* Zn–Ga–W–O glass (28.1 at.% Zn, 11.3 at.% Ga, 3.9 at.% W and 56.7 at.% O): ML-r²SCAN with HSE06's shift (remark: a learned potential made the glass; this method failed a lab check) estimated optical band gap (Tauc) 3.19 eV
* B–Hf–Al–Te–O glass (13.4 at.% B, 11.1 at.% Hf, 9.3 at.% Al, 3.3 at.% Te and 62.9 at.% O): ML-r²SCAN with HSE06's shift (remark: a learned potential made the glass; this method failed a lab check) estimated optical band gap (Tauc) 4.91 eV
* Hf–Al–Sr–O glass (21.2 at.% Hf, 8.9 at.% Al, 7.1 at.% Sr and 62.8 at.% O): ML-r²SCAN with HSE06's shift (remark: a learned potential made the glass; this method failed a lab check) estimated optical band gap (Tauc) 5.63 eV
* GeSiSeS glass (atomic ratio Ge:Si:Se:S = 33:8:34:25): ML-r²SCAN with HSE06's shift (remark: a learned potential made the glass; this method failed a lab check) estimated optical band gap (Tauc) 1.51 eV